{"compound": "LiNiFeF6", "space_group": "P42nm", "method": "ML-DFT-HSE06", "estimated band gap [eV]": 4.3}
{"compound": "Ru4O3I9", "space_group": "P1, triclinic", "method": "ML-DFT-HSE06", "estimated band gap [eV]": 0.6}
{"compound": "PrSBr", "space_group": "P21/c", "method": "ML-DFT-HSE06", "remark": "4f levels left out", "estimated band gap [eV]": 3.5}
{"compound": "Ga3Pd2La2", "space_group": "C2/m, monoclinic", "method": "ML-DFT-HSE06", "estimated band gap [eV]": 0.0}
{"compound": "Ag4MoO4", "space_group": "I-4", "method": "ML-DFT-HSE06", "estimated band gap [eV]": 0.0}
{"compound": "VAuBi2O7", "space_group": "P-1, triclinic", "method": "ML-DFT-HSE06", "estimated band gap [eV]": 2.6}
{"compound": "MoW2Ti3C6", "space_group": "R-3m, rhombohedral", "method": "ML-DFT-HSE06", "estimated band gap [eV]": 0.0}
{"compound": "C2H9ClFeN3O3S", "space_group": "P-1, triclinic", "method": "ML-DFT-HSE06", "estimated band gap [eV]": 3.1}
{"compound": "V2TaKO8", "space_group": "Pnma, orthorhombic", "method": "ML-DFT-HSE06", "estimated band gap [eV]": 4.2}
{"compound": "ordered Hg0.125Mg1.875SiO5", "space_group": "P1, triclinic", "method": "ML-DFT-HSE06", "estimated band gap [eV]": 4.3}
{"compound": "Pu4O7", "space_group": "P1, triclinic", "method": "ML-DFT-HSE06", "estimated band gap [eV]": 1.3}
{"compound": "AuDyO2", "space_group": "R-3m, rhombohedral", "method": "ML-DD-r²SCANH", "remark": "4f levels left out", "estimated band gap [eV]": 4.1}
{"compound": "Ca8Ge8Se7SO48", "space_group": "P-1", "method": "ML-G0W0 with spin-orbit coupling", "estimated band gap [eV]": 5.7}
{"compound": "fresnoite-type TiSr2Si2O8", "method": "ML-DFT-HSE06", "estimated band gap [eV]": 5.9}
{"compound": "Cd4Cu2SiHg2Se9", "space_group": "Cc, monoclinic", "method": "ML-G0W0 with spin-orbit coupling", "estimated band gap [eV]": 0.6}
{"compound": "InGeO3", "space_group": "C2/c, monoclinic", "method": "ML-G0W0 with spin-orbit coupling", "estimated band gap [eV]": 3.3}
{"compound": "Si8H12ClLi", "space_group": "P-1, triclinic", "method": "ML-DFT-HSE06", "estimated band gap [eV]": 3.8}
{"compound": "Fe5Co2N6", "space_group": "C2/c", "method": "ML-DFT-HSE06", "estimated band gap [eV]": 0.1}
{"compound": "CuFe4VO4F8", "space_group": "Pnma, orthorhombic", "method": "ML-DFT-HSE06", "estimated band gap [eV]": 2.1}
{"compound": "Na3Ta3O6(BO3)2", "space_group": "P-62m", "method": "ML-DD-RSH-CAM with spin-orbit coupling", "estimated band gap [eV]": 5.9}
{"compound": "IrPd2O6", "space_group": "P4_2/mnm, tetragonal", "method": "ML-DFT-HSE06", "estimated band gap [eV]": 0.0}
{"compound": "In2GeBi2", "space_group": "C2/m, monoclinic", "method": "ML-DFT-HSE06", "estimated band gap [eV]": 0.0}
{"compound": "Li2ZnZrF8", "space_group": "I-4m2", "method": "ML-DFT-HSE06", "estimated band gap [eV]": 8.2}
{"compound": "ordered Cs1.2K0.8VF5", "space_group": "Cc, monoclinic", "method": "ML-DFT-HSE06", "estimated band gap [eV]": 3.4}